Estimates for ideal, clean interfaces

R-3m Ti8C5(0001) on Fm-3m Ca(111) by estimated r2SCAN+rVV10 => interface separation energy 2.57 J m⁻²